Estimates, from a fitted model

For each compound: ML-estimated heat conductivity [W/(cm K)]; ML-estimated Young modulus [gigapascals]
Eu<sub>2</sub>Hf<sub>2</sub>O<sub>7</sub> is 0.0276, 239
Al<sub>0.45</sub>Cd<sub>0.55</sub>Sb<sub>0.7</sub>Te<sub>0.3</sub> is 0.0271, 57
Zn<sub>0.94</sub>Ni<sub>0.06</sub>O is 0.161, 119
Al0.9Ga0.1N (P63mc) is 0.288, 307
Lu3Bi5O12 is 0.0158, 108
Nb<sub>2</sub>Cd<sub>3</sub>Hg<sub>3</sub>Te<sub>4</sub>S<sub>6</sub> is 0.0060, 40.9
orthorhombic Cr<sub>0.85</sub>Bi<sub>0.15</sub>VO<sub>4</sub> (Cmcm) is 0.0448, 137
Rb<sub>3</sub>S<sub>3</sub>Bi is 0.0063, 21.5